These calculated values have been blurred a little, so none is exact

1. wurtzite GaN in P63mc, Cd on Ga's site next to Zn on Ga's site: approximate HSE06 binding energy of the complex (E_F at midgap, energy cost of separating the pair) -0.17 eV
2. sapphire (Al2O3), substitutional F impurity at the O site adjacent to a substitutional F impurity at the O site (F_O–F_O): approximate HSE06 binding energy of the complex (E_F at the VBM, energy cost of separating the pair) -0.27 eV
3. hexagonal La2O3, substitutional Si impurity at the La site adjacent to a missing O atom (Si_La–v_O): approximate HSE06 binding energy of the complex (Si_La[-] + v_O[0] ⇌ (Si_La–v_O)[-], energy cost of separating the pair) 0.66 eV
4. 4H-SiC, native C interstitial adjacent to an O interstitial defect (C_i–O_i): approximate HSE06 binding energy of the complex (C_i[0] + O_i[2-] ⇌ (C_i–O_i)[2-], energy cost of separating the pair) 1.97 eV
5. ZnO, substitutional Si impurity at the Zn site adjacent to a H interstitial defect (Si_Zn–H_i): approximate HSE06 binding energy of the complex (neutral pair from neutral constituents, energy cost of separating the pair) 0.2 eV
6. ZnGaInO4 in P2/m, #10, substitutional Li impurity at the Zn site adjacent to a substitutional W impurity at the In site (Li_Zn–W_In), ordered alloy: approximate HSE06 binding energy of the complex (Li_Zn[-] + W_In[+] ⇌ (Li_Zn–W_In)[0], energy cost of separating the pair) 0.26 eV
7. bixbyite In2O3, substitutional F impurity at the O site adjacent to a substitutional N impurity at the O site (F_O–N_O): approximate HSE06 binding energy of the complex (E_F at the CBM, energy cost of separating the pair) 0.45 eV
8. monoclinic HfO2 in P21/c, Lu on Hf's site next to Sc on Hf's site: approximate HSE06 binding energy of the complex (neutral pair from neutral constituents, energy cost of separating the pair) 0.74 eV
9. quartz (SiO2) in P3221, #154, substitutional Sn impurity at the Si site adjacent to a H interstitial defect (Sn_Si–H_i): approximate HSE06 binding energy of the complex (E_F at the CBM, energy cost of separating the pair) 0.24 eV
10. AlN, substitutional Ge impurity at the Al site adjacent to a missing Al atom (Ge_Al–v_Al): approximate HSE06 (remark: v_Al can rearrange into a lower defect) binding energy of the complex (Ge_Al[+] + v_Al[+] ⇌ (Ge_Al–v_Al)[2+], energy cost of separating the pair) -0.95 eV
11. β-Si3N4, substitutional Hf impurity at the Si site adjacent to a substitutional Mg impurity at the Si site (Hf_Si–Mg_Si): approximate HSE06 binding energy of the complex (neutral pair from neutral constituents, energy cost of separating the pair) 0.67 eV
12. fluorite CaF2, substitutional Y impurity at the Ca site adjacent to a native F interstitial (Y_Ca–F_i): approximate HSE06 binding energy of the complex (neutral pair from neutral constituents, energy cost of separating the pair) 7.15 eV
13. GaSb, substitutional Te impurity at the Sb site adjacent to a missing Sb atom (Te_Sb–v_Sb): approximate HSE06 (remark: Te_Sb–v_Sb can rearrange into a lower defect; v_Sb(-1) can rearrange into a lower defect; v_Sb can rearrange into a lower defect) binding energy of the complex (Te_Sb[+] + v_Sb[-] + 2 e⁻ ⇌ (Te_Sb–v_Sb)[2-], energy cost of separating the pair) 0.74 eV
14. GaAs, substitutional Be impurity at the Ga site adjacent to a substitutional Si impurity at the As site (Be_Ga–Si_As): approximate HSE06 binding energy of the complex (neutral pair from neutral constituents, energy cost of separating the pair) -0.53 eV
15. cubic Sc2O3 in Ia-3, Mg on Sc's site next to Zr on Sc's site: approximate HSE06 binding energy of the complex (Mg_Sc[0] + Zr_Sc[+] ⇌ (Mg_Sc–Zr_Sc)[+], energy cost of separating the pair) 0.2 eV
16. zinc-blende Si0.5Ge0.5 in F-43m, #216, substitutional P impurity at the Si site adjacent to a substitutional P impurity at the Si site (P_Si–P_Si), ordered alloy: approximate HSE06 (remark: P_Si–P_Si can rearrange into a lower defect; P_Si(+1) can rearrange into a lower defect) binding energy of the complex (P_Si[+] + P_Si[+] + e⁻ ⇌ (P_Si–P_Si)[+], energy cost of separating the pair) 0 eV
17. hexagonal BN, substitutional Be impurity at the B site adjacent to a missing B atom (Be_B–v_B): approximate HSE06 (remark: Be_B–v_B can rearrange into a lower defect; v_B can rearrange into a lower defect) binding energy of the complex (Be_B[-] + v_B[0] ⇌ (Be_B–v_B)[-], energy cost of separating the pair) 1.61 eV
18. Ge, substitutional Sn adjacent to a H interstitial defect (Sn_Ge–H_i): approximate HSE06 binding energy of the complex (Sn_Ge[0] + H_i[-] ⇌ (Sn_Ge–H_i)[-], energy cost of separating the pair) 0.06 eV
19. rutile GeO2 in P42/mnm, #136, substitutional F impurity at the O site adjacent to a missing Ge atom (F_O–v_Ge): approximate HSE06 (remark: F_O–v_Ge can rearrange into a lower defect; v_Ge(-4) may not be converged; v_Ge can rearrange into a lower defect) binding energy of the complex (F_O[+] + v_Ge[4-] ⇌ (F_O–v_Ge)[3-], energy cost of separating the pair) 2.88 eV
20. monoclinic Ga2O3, substitutional Ca impurity at the Ga site adjacent to a substitutional Hf impurity at the Ga site (Ca_Ga–Hf_Ga): approximate HSE06 binding energy of the complex (neutral pair from neutral constituents, energy cost of separating the pair) 4.03 eV
21. ordered Hf0.5Zr0.5O2 in Pc, #7, substitutional Al impurity at the Zr site adjacent to a substitutional Ti impurity at the Hf site (Al_Zr–Ti_Hf), ordered alloy: approximate HSE06 binding energy of the complex (Al_Zr[0] + Ti_Hf[0] ⇌ (Al_Zr–Ti_Hf)[0], energy cost of separating the pair) 0.27 eV
22. 2H-WS2 in P63/mmc, #194, substitutional C impurity at the S site adjacent to a substitutional Mo impurity at the W site (C_S–Mo_W): approximate HSE06 binding energy of the complex (C_S[2-] + Mo_W[0] ⇌ (C_S–Mo_W)[2-], energy cost of separating the pair) 0.46 eV
23. GaP, substitutional Te impurity at the P site adjacent to a missing Ga atom (Te_P–v_Ga): approximate HSE06 (remark: v_Ga can rearrange into a lower defect) binding energy of the complex (Te_P[+] + v_Ga[3-] ⇌ (Te_P–v_Ga)[2-], energy cost of separating the pair) 1.74 eV
24. Si, substitutional C adjacent to substitutional Sb (C_Si–Sb_Si): approximate HSE06 binding energy of the complex (C_Si[0] + Sb_Si[+] + 2 e⁻ ⇌ (C_Si–Sb_Si)[-], energy cost of separating the pair) -0.32 eV
25. MgO, substitutional B impurity at the Mg site adjacent to a substitutional F impurity at the O site (B_Mg–F_O): approximate HSE06 (remark: B_Mg–F_O can rearrange into a lower defect) binding energy of the complex (B_Mg[0] + F_O[+] ⇌ (B_Mg–F_O)[+], energy cost of separating the pair) 0.89 eV
26. anatase (TiO2), oxygen divacancy (v_O–v_O): approximate HSE06 binding energy of the complex (neutral pair from neutral constituents, energy cost of separating the pair) -0.23 eV
27. CdTe, substitutional As impurity at the Te site adjacent to a H interstitial defect (As_Te–H_i): approximate HSE06 (remark: the host may rearrange around As_Te(+1)) binding energy of the complex (E_F at the VBM, energy cost of separating the pair) 0.87 eV
28. monoclinic ZrO2, substitutional Sr impurity at the Zr site adjacent to a substitutional Y impurity at the Zr site (Sr_Zr–Y_Zr): approximate HSE06 (remark: the host may rearrange around Sr_Zr–Y_Zr(-1); the host may rearrange around Sr_Zr(0)) binding energy of the complex (Sr_Zr[0] + Y_Zr[-] ⇌ (Sr_Zr–Y_Zr)[-], energy cost of separating the pair) 0.7 eV
29. ZnSe, substitutional In impurity at the Zn site adjacent to a missing Se atom (In_Zn–v_Se): approximate HSE06 binding energy of the complex (E_F at the VBM, energy cost of separating the pair) -0.99 eV
30. tetragonal TiSrO3, substitutional Al impurity at the Ti site adjacent to a substitutional La impurity at the Sr site (Al_Ti–La_Sr): approximate HSE06 (remark: sensitive to the host's soft mode; the perfect host can distort, which the reference lacks) binding energy of the complex (Fermi level at the host's own trapped hole's level, energy cost of separating the pair) -0.05 eV
31. 2H-MoS2 in P63/mmc, Ti on Mo's site next to a vacancy of Mo: approximate HSE06 (remark: Ti_Mo–v_Mo(-3) may not be converged) binding energy of the complex (Ti_Mo[2-] + v_Mo[-] ⇌ (Ti_Mo–v_Mo)[3-], energy cost of separating the pair) 0.1 eV